Learned estimates of DFT results for known or invented materials (not calculations).

With ML-r2SCAN meta-GGA, we obtain for glassy In0.59Sn0.32Ga0.09O1.66 (remark: a learned potential made the glass) a low-frequency dielectric constant of 15.4.

With ML-r2SCAN meta-GGA, we obtain for monoclinic sodium bismuth palladium oxide (Na8Bi2PdO10) (C2/m) an estimated band gap E_g of 1.30 eV.

With ML-HSE06 hybrid DFT, we obtain for a F_O center in cubic In7GeIrO8 (F-43m) (remark: further charges may be stable) a (0/+1) charge transition level above the VBM of 1.41 eV.

Calculations on oxygen in hexagonal close-packed cobalt at 800 K with ML-r2SCAN meta-GGA yield a grain boundary segregation free energy of -0.86 eV.